Machine-learning estimates, not calculations

AlAs(110) [F$\bar{4}$3m] grown on Na$_{2}$Te(110) [Fm$\bar{3}$m]
functional: ML-r2SCAN+rVV10
work of separation (WoS): 0.54 J m-2

P6/mmm YCo5(10-10) on F-43m GaP(100)
functional: ML-r2SCAN+rVV10
remark: this method failed a lab check: work of separation
work of separation (WoS): 3.32 J m-2

W$_{2}$C(010) [Pbcn] grown on TiO$_{2}$(101) [I4$_{1}$/amd]
functional: ML-r2SCAN+rVV10
remark: this method failed a lab check: work of separation
work of separation (WoS): 2.39 J m-2

Pm-3n V3Sb(100) on Fm-3m TbN(100)
functional: ML-r2SCAN+rVV10
remark: this method failed a lab check: work of separation
work of separation (WoS): 2.92 J m-2